Machine-learning estimates, not calculations

According to ML-estimated r2SCAN+rVV10, P4/mmm CuAu(101) on Pm-3m CuAu3(100) has an ideal work of separation (W_sep) of 2.75 J/m^2. According to ML-estimated r2SCAN+rVV10, I4/m Hf5Te4(110) on Fm-3m Rh(111) has an ideal work of separation (W_sep) of 2.74 J/m^2. According to ML-estimated r2SCAN+rVV10, TiIr3(110) (Pm-3m) deposited on GaN(110) (F-43m) (remark: this method failed a lab check: work of separation) has an ideal work of separation (W_sep) of 2.71 J/m^2. At the ML-estimated r2SCAN+rVV10 level, TiIr3(111) (Pm-3m) deposited on Fe3Al(111) (Fm-3m) shows an ideal work of separation (W_sep) of 4.28 J/m^2. According to ML-estimated r2SCAN+rVV10, Fm-3m Ir(100) on Ibam Ti6Ge5(010) has an ideal work of separation (W_sep) of 5.17 J/m^2. According to ML-estimated r2SCAN+rVV10, YB6(110) (Pm-3m) deposited on Bi2Ru2O7(110) (Fd-3m) has an ideal work of separation (W_sep) of 2.65 J/m^2. According to ML-estimated r2SCAN+rVV10, NbB2(10-11) (P6/mmm) deposited on SnSe(100) (Pnma) (remark: this method failed a lab check: work of separation) has an ideal work of separation (W_sep) of 0.89 J/m^2. At the ML-estimated r2SCAN+rVV10 level, P4/mmm NbRu(111) on P63/mmc BN(0001) (remark: this method failed a lab check: work of separation) shows an ideal work of separation (W_sep) of 0.68 J/m^2. At the ML-estimated r2SCAN+rVV10 level, Hf(0001) on NaTaO3(010) (remark: this method failed a lab check: a work of adhesion's change between two substrates) shows a separation work of 1.36 J/m^2. At the ML-estimated r2SCAN+rVV10 level, I4/mcm Ta2Si(211) on Cmcm NiB(111) shows an ideal work of separation (W_sep) of 4.05 J/m^2. At the ML-estimated r2SCAN+rVV10 level, Fm-3m Ir(100) on Pm-3m KMgH3(100) (remark: this method failed a lab check: work of separation) shows an ideal work of separation (W_sep) of 1.37 J/m^2. At the ML-estimated r2SCAN+rVV10 level, Cmc21 K2Se3(110) on Pna21 MgGeN2(100) shows an ideal work of separation (W_sep) of 0.66 J/m^2. According to ML-estimated r2SCAN+rVV10, Gd2BiO2(101) (I4/mmm) deposited on NaMgF3(010) (Pnma) (remark: this method failed a lab check: work of separation) has an ideal work of separation (W_sep) of 1 J/m^2. At the ML-estimated r2SCAN+rVV10 level, SrPd2(111) (Fd-3m) deposited on Al(100) (Fm-3m) shows an ideal work of separation (W_sep) of 2.29 J/m^2. At the ML-estimated r2SCAN+rVV10 level, TiCoSb(110) (F-43m) deposited on NaBr(110) (Fm-3m) shows an ideal work of separation (W_sep) of 1.06 J/m^2. According to ML-estimated r2SCAN+rVV10, PtCoO2(01-12) (R-3m) deposited on V2GaC(10-10) (P63/mmc) has an ideal work of separation (W_sep) of 2.51 J/m^2. At the ML-estimated r2SCAN+rVV10 level, TaNi2(110) (I4/mmm) deposited on Ru5Si3(110) (Pbam) shows an ideal work of separation (W_sep) of 4.81 J/m^2. At the ML-estimated r2SCAN+rVV10 level, P63/mmc Hf(10-10) on I41/amd LuPO4(110) (remark: this method failed a lab check: work of separation) shows an ideal work of separation (W_sep) of 1.38 J/m^2. At the ML-estimated r2SCAN+rVV10 level, Al(111) (Fm-3m) deposited on TeO3(10-11) (R-3c) (remark: this method failed a lab check: work of separation) shows an ideal work of separation (W_sep) of 5.74 J/m^2. According to ML-estimated r2SCAN+rVV10, CaCd2Sb2(0001) (P-3m1) deposited on ZrO2(111) (Fm-3m) has an ideal work of separation (W_sep) of 0.51 J/m^2. At the ML-estimated r2SCAN+rVV10 level, YIr2(111) (Fd-3m) deposited on HoS(100) (Fm-3m) shows an ideal work of separation (W_sep) of 2.2 J/m^2. According to ML-estimated r2SCAN+rVV10, Ccce AuSn4(001) on P-3m1 Sb2Te(0001) has an ideal work of separation (W_sep) of 0.5 J/m^2. At the ML-estimated r2SCAN+rVV10 level, Cmcm TiSi2(010) on Pm-3n Cr3Si(100) shows an ideal work of separation (W_sep) of 3.91 J/m^2. At the ML-estimated r2SCAN+rVV10 level, ScPt3(100) (Pm-3m) deposited on Te2SO7(010) (Pmn21) (remark: this method failed a lab check: work of separation) shows an ideal work of separation (W_sep) of 0.69 J/m^2. According to ML-estimated r2SCAN+rVV10, Cr3Si(111) (Pm-3n) deposited on Mo2C(010) (Pbcn) has an ideal work of separation (W_sep) of 5.32 J/m^2. At the ML-estimated r2SCAN+rVV10 level, P63/mmc Be(10-10) on Pm-3m TbZn(100) shows an ideal work of separation (W_sep) of 2.9 J/m^2. At the ML-estimated r2SCAN+rVV10 level, LiI(110) (Fm-3m) deposited on Ca2SnO4(010) (Pbam) shows an ideal work of separation (W_sep) of 1.14 J/m^2. According to ML-estimated r2SCAN+rVV10, Tl(0001) (P63/mmc) deposited on HoRh(111) (Pm-3m) has an ideal work of separation (W_sep) of 2.09 J/m^2. At the ML-estimated r2SCAN+rVV10 level, FeCo(110) (Pm-3m) deposited on Re(10-10) (P63/mmc) shows an ideal work of separation (W_sep) of 4.72 J/m^2. At the ML-estimated r2SCAN+rVV10 level, YZn(110) (Pm-3m) deposited on CoGe(001) (C2/m) shows an ideal work of separation (W_sep) of 3.47 J/m^2. According to ML-estimated r2SCAN+rVV10, MnAl(001) (P4/mmm) deposited on Co2MnAl(100) (Fm-3m) has an ideal work of separation (W_sep) of 5.44 J/m^2. At the ML-estimated r2SCAN+rVV10 level, Rb2SnCl6(100) (Fm-3m) deposited on CrSBr(001) (Pmmn) shows an ideal work of separation (W_sep) of 0.16 J/m^2.